Estimates, from a fitted model

For each compound: ML-estimated Debye θ [K]; ML-estimated Young's modulus [GPa]; ML-estimated bulk modulus [GPa]; ML-estimated hardness [HV]; ML-estimated rigidity [GPa]
La3EuO6 344 135 118 741 50.0
O4Os0.04Ta0.96Y 456 194 174 555 77
SrNi2Sb2 233 71 62 313 27.2
ZnGa2TeS3 288 70 49.0 343 27.7
CeZrPb 188 79 61 267 30.1
LaIn13 155 39.9 45.9 112 14.5
Mn5In4Sb5 198 56 37.9 180 21.6
Hf2GeC 376 247 190 498 99
InOs4P12 479 247 183 1168 99
Ba0.62Sr0.38In3 189 56 36.1 177 22.3
Mg2.3Fe0.7 390 77 54 216 30.1
V0.92Cu0.08 412 138 169 470 54
Ca5Y6Nb4Ni3O27 501 186 149 825 73
CeNb2Si2C 411 238 148 892 94
Ge0.1Si0.9Pd3 311 163 181 483 58
Mo5Si0.7P2.3 438 301 253 1327 113